To the reader: each result here is what a machine-learned model estimates the named functional would give, not a calculation or measurement. Some random noise has been added.

System: the Ag(001)/VC(001) junction incorporating Al at an areal density of 14.3 nm^-2 (remark: this method has passed no lab check, and failed one on pairs that react); functional: surrogate r²SCAN+rVV10; relaxed work of separation (impurity left on the energetically preferred surface): 2.40 J m-2.
Going by surrogate r²SCAN+rVV10, the relaxed work of adhesion for β-gallia-type Ga2O3(100) covered first with 2.8e14 S atoms per square centimetre and then with Rh(001) (remark: this method failed a lab check: a work of adhesion's change between two substrates) should be about 0.6 J m-2.
Modelling a film of Pt(001) on MgO(110) with 7.4 Zr atoms per square nanometre at the interface (remark: this method failed a lab check: a work of adhesion's change between two substrates) with surrogate r²SCAN+rVV10, one finds that the work of separation (relaxed, with the impurity staying on whichever surface gives the lower energy) is 2.7 J m-2.
Surrogate r²SCAN predicts the segregation energy (dopant energy at the best interface site minus that inside the semiconductor) for the Li_i defect at an interface site in the YAs/SiGe(100) stack (remark: an idealized interface) to be -0.7 eV.
Based on surrogate r²SCAN, the impurity-modified work of separation for W(110) in contact with Mo-terminated Mo2B(001) across an interface containing S at 6.5 atoms per nm² (remark: not checked against measurements) is estimated at 1.63 J m-2.
Density functional theory with surrogate r²SCAN+rVV10 puts the relaxed separation work (lower of the values for leaving the impurity on the film or on the substrate) for a film of Bi(0001) on MoO2(-101) with F at 1.62 monolayer coverage at the interface (remark: this method has passed no lab check, and failed one on pairs that react) at 0.6 J m-2.
We consider interstitial Mn next to interstitial Mo in bixbyite In2O3 (Ia-3), for which the surrogate HSE06 pairing energy (neutral pair from neutral constituents, > 0 is attractive) is 1.77 eV.
For VSi2(11-21) covered first with Mg at 3/4 monolayer coverage and then with Ag(111) (remark: not checked against measurements), surrogate r²SCAN gives the work of separation after relaxation as 1.61 J m-2.
The surrogate HSE06 prediction for the binding energy (positive if they attract) (between neutral defects) of the v<sub>Zn</sub>-Mo<sub>Zn</sub> associate in O1 Zn1 is 4.0 eV.
Turning to the O_i–Ag_Ge pair in zinc-blende Si0.5Ge0.5 (ordered alloy), the surrogate HSE06 binding energy of the complex for neutral pair from neutral constituents (energy cost of separating the pair) amounts to about 0.4 eV.
With surrogate r²SCAN, the segregation energy (negative when the best interface site is more stable than a site inside the semiconductor) for the Sc/Si(100) heterointerface hosting the N_Si substitutional defect (remark: an idealized interface) is -3.6 eV.
System: the vacancy-centred Zn3V cluster in diamond cubic Si (Fd-3m); functional: surrogate HSE06; total binding energy (fully separated minus clustered, neutral charge states throughout): 5.4 eV.
Here the interstitial-to-cluster binding energy for diamond cubic Si (Fd-3m) containing one Ti atom in an interstitial position attached to a dopant-vacancy complex of composition BV (remark: all defects neutral) is given by surrogate HSE06 as 3.8 eV.
For the E$_{bind}$ for neutral pair from neutral constituents (positive = bound) for the tungsten-nitrogen pair (W$_{\mathrm{Sc}}$–N$_{\mathrm{i}}$) in C-type scandia, the surrogate HSE06 value is 2.98 eV.
If surrogate r²SCAN is used for a substitutional Ga atom where a-Zr0.6Tm0.4O1.54N0.17 meets Si(100) (remark: an idealized interface; a learned potential made the glass), the resulting solute segregation energy (energy with the dopant at its preferred interface site less that with it in the semiconductor) is about -1.1 eV.
If you need the interfacial work of separation (both surfaces relaxed, impurity retained by the one that binds it more strongly) for the RuAl(110)/B-terminated ZrB2(0001) junction incorporating 11.5 S atoms per square nanometre (remark: this method has passed no lab check, and failed one on pairs that react), surrogate r²SCAN+rVV10 gives about 0.7 J m-2.
For Ru(0001) in contact with α-cristobalite-type SiO2(101) across an interface containing 13.5 Cl atoms per square nanometre (remark: this method failed a lab check: a work of adhesion's change between two substrates), the surrogate r²SCAN+rVV10 relaxed separation work is about 0.6 J m-2.
Within the surrogate r²SCAN approximation, the relaxed separation work (lower of the values for leaving the impurity on the film or on the substrate) for Pd(001) on Sr-terminated SrSnO3(010) with 1.2e15 atoms/cm² of Ti between them (remark: not checked against measurements) takes the value about 2.2 J m-2.
